Estimated by a model fitted to DFT

Rh(001) on N-terminated antiperovskite-type Ti3AlN(001) by ML-predicted r²SCAN+rVV10 (remark: this method has passed no lab check, and failed one on pairs that react) => work of separation W_sep 4.73 J/m²
rhombohedral RbHoO2(10-14)/trigonal SnSe2(0001) by ML-predicted r²SCAN+rVV10 => work of separation W_sep 0.45 J/m²
tetragonal TiH2(101)/β-Ta2N(0001) by ML-predicted r²SCAN+rVV10 => work of separation W_sep 4.37 J/m²
P63mc CdBr2(0001) [4H polytype] on F-43m ZnS(111)A by ML-predicted r²SCAN+rVV10 => work of separation W_sep 0.23 J/m²